compound; symmetry; method; predicted E_onset − Eg [eV]
Bi3ScTe6; Cmc21; ML-r2SCAN+rVV10 shifted to the HSE06 gap; 0.186
Li4MnNb2WO12; P1; ML-r2SCAN shifted to the HSE06 gap; 0.256
Na3Ba2TaO6; Fddd; ML-r2SCAN shifted to the HSE06 gap; 0.425
Tl3HfF7; Cm; ML-r2SCAN+U shifted to the HSE06 gap; 0.224